These calculated values have been blurred a little, so none is exact.

Approximate HSE06 + spin-orbit coupling puts the electron barrier height shift for Ga substituting for Si in plane 2 (site 1, 4 Si neighbors) at the a-Ti0.50Si0.50/Si interface, sample 14 at about 0.25 eV.
Evaluating the electron barrier height shift for the In dopant occupying Si site 4 in plane 2 of an amorphous Ti0.50Si0.50 contact to Si (1 Ti and 4 Si nearest neighbors, sample 15) with approximate HSE06 + spin-orbit coupling gives 0.2 eV.
When Al for Si in plane 2 (site 1, with 1 Ge and 3 Si as neighbours) at a contact of amorphous Ti0.62(Si,Ge)0.38 on Si0.5Ge0.5, sample 3 is treated with approximate HSE06 + spin-orbit coupling, the electron barrier height shift is 0.1 eV.
The entry for the Ga impurity occupying Si site 1 in the amorphous Ti0.50Si0.50 contact film on Si (sample 6, neighbouring atoms: 2 Ti and 4 Si) records the approximate r2SCAN (Ansatz, on VASP's structure, k points: 4) electron barrier height shift as 0.00 eV.
Approximate HSE06 + spin-orbit coupling electron barrier height shift for substitutional Ga on Si site 4 (6 Ti, 2 Ge and 2 Si neighbors) in the amorphous Ti0.62(Si,Ge)0.38 contact layer on Si0.5Ge0.5 (sample 4): 0.00 eV.
Checked the approximate r2SCAN (Ansatz, on VASP's structure) electron barrier height shift for Se for Si in plane 3 (site 2, with 1 Ge and 3 Si as neighbours) at a contact of amorphous Ti0.33(Si,Ge)0.67 on Si0.5Ge0.5, sample 4 and got -0.22 eV.
